A fitted model's guesses for materials that may not exist

compound, functional, remark, ideal work of separation [J/m^2]
AlF3(01−12) (rhombohedral trifluoride structure) with a TiN(001) overlayer, ML-r2SCAN+rVV10, this method failed a lab check, 0.59
TiO2(110) (brookite structure) with an Y(0001) overlayer, ML-r2SCAN+rVV10, this method failed a lab check, 3.14
Ni(001) on ZnF2(110) (rutile structure), ML-r2SCAN+rVV10, this method failed a lab check, 1.00
Ir(001) on LaB6(111) (calcium hexaboride structure), ML-r2SCAN+rVV10, this method failed a lab check, 3.77